Estimated by a model fitted to DFT

When Re(10-10) (P63/mmc) on ZnSnAs2(110) (I-42d) is calculated with ML-r²SCAN+rVV10 (remark: this method failed a lab check: work of separation), the W_sep is 2.54 J m-2.

When Pm-3m YPd3(100) on Fm-3m ScSb(100) is calculated with ML-r²SCAN+rVV10, the W_sep is 2.97 J m-2.

When the Sn(100)/CrB-type NbB(111) interface is calculated with ML-r²SCAN+rVV10 (remark: this method has passed no lab check, and failed one on pairs that react), the W_sep is 2.38 J m-2.

We ran ML-r²SCAN+rVV10 on Ti2N(110) (P42/mnm) on Rb2HgO2(110) (I4/mmm) (remark: this method failed a lab check: work of separation) and found that its W_sep is 2.11 J m-2.